Estimates, from a fitted model

For each compound: ML-estimated melting temperature T_m [K]; ML-estimated highest phonon frequency [cm^-1]; ML-estimated formation enthalpy [eV/atom]; ML-estimated polycrystalline bulk modulus [GPa]
PtFe2 1700, 251, -0.15, 165
ScZn₄ 1200, 261, -0.34, 86
Ba₃AsF₃ 1500, 255, -3.12, 42.2
Sm26Co8Ga9 1000, 191, -0.40, 52
Ag₃BiCl₆ 620, 258, -0.77, 27.6
Tm₂Mn₅Sn₅ 1300, 237, -0.32, 69
NbCd₂ 1300, 216, 0.04, 113
Y₂V₁₇ 1700, 310, 0.00, 131